crystal & space group & system & method & ionization potential (IP) [eV] \\
\hline
YNaK2H6 & P1 & (2 3 2) surface & ML-r2SCAN & 4.38 \\